## orthorhombic AlMnSn (Imma, no. 74), (121)-oriented surface
ML-r²SCAN results
surface energy: 0.86 J m-2

## tetragonal TiGeTe (P4/nmm, no. 129), (001)-oriented surface
ML-r²SCAN results
surface energy: 0.12 J m-2